amorphous Ag26As36Sb38 by ML-r2SCAN+D3 (remark: a learned potential made the glass) -> energy of formation (E_form) -0.28 eV/atom
GaGeSeS glass (atomic ratio Ga:Ge:Se:S = 7:25:46:22) by ML-r2SCAN+D3 (remark: a learned potential made the glass) -> energy of formation (E_form) -0.25 eV/atom
amorphous Si55La32Y13 oxynitride with 6% N by ML-r2SCAN meta-GGA (remark: a learned potential made the glass) -> energy of formation (E_form) -3.20 eV/atom
amorphous Si64Y18Sr18 oxide by ML-r2SCAN meta-GGA (remark: a learned potential made the glass) -> energy of formation (E_form) -3.17 eV/atom
GeSiSbSeS glass (atomic ratio Ge:Si:Sb:Se:S = 32:20:21:20:7) by ML-r2SCAN+D3 (remark: a learned potential made the glass) -> energy of formation (E_form) -0.04 eV/atom
La20.4Si14.8Sc1.9O63 glass by ML-r2SCAN meta-GGA (remark: a learned potential made the glass) -> energy of formation (E_form) -3.45 eV/atom
Si24.6Al7.2Y4.3O58.8N5.1 glass by ML-r2SCAN meta-GGA (remark: a learned potential made the glass) -> energy of formation (E_form) -2.87 eV/atom
amorphous Sr35Y33Si32 oxide by ML-r2SCAN meta-GGA (remark: a learned potential made the glass) -> energy of formation (E_form) -3.37 eV/atom
amorphous Ta37Si28Y26Ti9 oxynitride with 31% N by ML-r2SCAN meta-GGA (remark: a learned potential made the glass) -> energy of formation (E_form) -2.53 eV/atom
non-crystalline 87.1SiO2-7.5La2O3-5.4MgO (mol%) by ML-r2SCAN meta-GGA (remark: a learned potential made the glass) -> energy of formation (E_form) -3.03 eV/atom
amorphous Si39Sr36Ti25 oxynitride with 23% N by ML-r2SCAN meta-GGA (remark: a learned potential made the glass) -> energy of formation (E_form) -2.70 eV/atom
Mg16.3Si15.9Ti6.6O61.2 glass by ML-r2SCAN meta-GGA (remark: a learned potential made the glass) -> energy of formation (E_form) -2.97 eV/atom
Si34.9Sr3O40.3N21.7 glass by ML-r2SCAN meta-GGA (remark: a learned potential made the glass) -> energy of formation (E_form) -2.20 eV/atom
amorphous As70Al24Sr6 oxide by ML-r2SCAN meta-GGA (remark: a learned potential made the glass) -> energy of formation (E_form) -2.24 eV/atom
Si28.8Al5.5O65.8 glass by ML-r2SCAN meta-GGA (remark: a learned potential made the glass) -> energy of formation (E_form) -2.93 eV/atom
Al20.3Mg16.5Si5.5O57.8 glass by ML-r2SCAN meta-GGA (remark: a learned potential made the glass) -> energy of formation (E_form) -3.01 eV/atom
Mg25.3Si15.3Zr3.1O45.1N11.3 glass by ML-r2SCAN meta-GGA (remark: a learned potential made the glass) -> energy of formation (E_form) -2.56 eV/atom
Si26.1La12.3O43.8N17.9 glass by ML-r2SCAN meta-GGA (remark: a learned potential made the glass) -> energy of formation (E_form) -2.61 eV/atom
GaSbTeSe glass (atomic ratio Ga:Sb:Te:Se = 15:25:50:10) by ML-r2SCAN+D3 (remark: a learned potential made the glass) -> energy of formation (E_form) -0.14 eV/atom
SbTeSe glass (atomic ratio Sb:Te:Se = 8:73:19) by ML-r2SCAN+D3 (remark: a learned potential made the glass) -> energy of formation (E_form) 0.07 eV/atom
GaAsSe glass (atomic ratio Ga:As:Se = 14:41:45) by ML-r2SCAN+D3 (remark: a learned potential made the glass) -> energy of formation (E_form) -0.17 eV/atom
Si31.9La3.5O55.5N9 glass by ML-r2SCAN meta-GGA (remark: a learned potential made the glass) -> energy of formation (E_form) -2.68 eV/atom
GeSiTeSe glass (atomic ratio Ge:Si:Te:Se = 35:20:13:32) by ML-r2SCAN+D3 (remark: a learned potential made the glass) -> energy of formation (E_form) -0.05 eV/atom
GaSbTe glass (atomic ratio Ga:Sb:Te = 10:5:85) by ML-r2SCAN+D3 (remark: a learned potential made the glass) -> energy of formation (E_form) 0.01 eV/atom
Ga3Si7 glass by ML-r2SCAN+D3 (remark: a learned potential made the glass) -> energy of formation (E_form) -0.49 eV/atom
amorphous Si10Sb5Se74Te11 by ML-r2SCAN+D3 (remark: a learned potential made the glass) -> energy of formation (E_form) -0.07 eV/atom
Si20Al10Mg5.2La1.9O63 glass by ML-r2SCAN meta-GGA (remark: a learned potential made the glass) -> energy of formation (E_form) -3.02 eV/atom
amorphous Ge35Si21S44 by ML-r2SCAN+D3 (remark: a learned potential made the glass) -> energy of formation (E_form) -0.24 eV/atom
Si16.7Ti9.1La9.1O65.2 glass by ML-r2SCAN meta-GGA (remark: a learned potential made the glass) -> energy of formation (E_form) -3.19 eV/atom
Si26.5Y6.5Ti1.4O65.6 glass by ML-r2SCAN meta-GGA (remark: a learned potential made the glass) -> energy of formation (E_form) -3.08 eV/atom
amorphous Ti52Si26Ta22 oxide by ML-r2SCAN meta-GGA (remark: a learned potential made the glass) -> energy of formation (E_form) -2.89 eV/atom
GeSeS glass (atomic ratio Ge:Se:S = 41:47:12) by ML-r2SCAN+D3 (remark: a learned potential made the glass) -> energy of formation (E_form) -0.18 eV/atom